# Machine-learning estimates for real and hypothetical materials

ML-r2SCAN run on Nb (niobium), Sc as a dilute alloying solute finished: enthalpy of solution from the pure element = 0.6 eV
ML-HSE06 + SOC run on AlSb/Al0.375Ga0.625As0.5625Sb0.4375 on InP(001) (remark: this method failed a lab check) finished: barrier height for electrons going from AlSb to Al0.375Ga0.625As0.5625Sb0.4375 = -0.1 eV
ML-r2SCAN run on Na3Pb5ThF17 (Pm), (10-1) surface finished: surface formation energy = 0.4 J/m^2
ML-r2SCAN run on RhSn2 on a Si (111) substrate, with segregated Mg finished: energy per unit interface area = 0.4 J/m^2
ML-r2SCAN run on ZnO–In2O3–SnO2–MgO glass (41.9 mol% ZnO, 16.3 mol% In2O3, 20.9 mol% SnO2, 20.9 mol% MgO) (remark: a learned potential made the glass) finished: ε(0) = 14
ML-HSE06 run on RbSr2SiTe2F3 (#81) finished: estimated energy band gap = 2.1 eV
ML-r2SCAN run on Cu2PoO5 (#9) finished: modulus of rigidity = 48 GPa
ML-r2SCAN+rVV10 run on calcium barium selenide CaBaSe2 (#12), (31-1) slab finished: ionization potential = 4.6 eV
ML-r2SCAN run on In0.52Y0.4Al0.08O0.53N0.65 glass (remark: a learned potential made the glass) finished: ε(0) = 20
ML-r2SCAN and HSE06 run on MgV2Te2O10 (#2) finished: ε∞ = 4.9
ML-r2SCAN+rVV10 run on Sc2Si2O7 (010) (C2/m) on a CaAgAs (0001) (P-62m) substrate (remark: this method failed a lab check) finished: work of separation per unit area = 1.6 J/m^2
ML-r2SCAN run on Cu (Fm-3m), dilute Ba solute finished: enthalpy of solution from the pure element = 4.3 eV
ML-r2SCAN+rVV10 with HSE06 band edges run on Cu (111) (Fm-3m) deposited on CsICl2 (12-32) (R-3m) (remark: this method failed a lab check) finished: Schottky barrier to the conduction band = 1.5 eV
ML-HSE06 on a learned potential's paths run on barium titanium oxide Ba2Ti7O16 (#148), migration of the Ba vacancy, ion charge: 2, path: the easiest finished: migration energy = 1.4 eV
ML-r2SCAN+rVV10 run on La0.53Si0.25B0.22O0.67N0.64 glass (remark: a learned potential made the glass) finished: Young's modulus (Y) = 83 GPa
ML-r2SCAN with HSE06's shift run on Al2O3–Ta2O5–HfO2 glass (30.2 mol% Al2O3, 28.6 mol% Ta2O5, 41.3 mol% HfO2) (remark: a learned potential made the glass; this method failed a lab check) finished: estimated Eg (Tauc) = 4.9 eV
ML-r2SCAN run on YIn3 on ZnSe(001) finished: energy per unit interface area = -0.5 J/m^2
ML-r2SCAN run on vanadium ruthenium silicide V6RuSi (#200) finished: estimated energy band gap = 0.0 eV
ML-r2SCAN run on glassy Co51Cu36Si13 (at.%) (remark: a learned potential made the glass; the modulus is about 15% above a fully relaxed glass's) finished: Young's modulus (Y) = 130 GPa
ML-HSE06 run on rubidium nickel vanadium oxide RbNiV3O9 (#230) finished: estimated energy band gap = 3.9 eV
an ML model of the study of adsorption in HSE06+D4 (starting from r2SCAN's structures) run on rhodium nickel phosphide RhNi2P4 (#12), (001) slab finished: H* adsorption energy ΔE_ads (hybrid DFT, HSE06+D4) = -0.4 eV
ML-r2SCAN+rVV10 run on zirconium yttrium sulfide Zr5Y3S (#193), (10-11) slab finished: WF = 3.4 eV
ML-r2SCAN+rVV10 run on amorphous Mg67Sn33 oxide (remark: a learned potential made the glass) finished: mass density ρm = 4.6 g/cm^3
ML-r2SCAN run on titanium nickel antimonide TiNiSb (#139) finished: E_f = -0.4 eV per atom